According to ML-r2SCAN, CsTlF6 (R-3) has an average electron effective mass of 4.9 m0.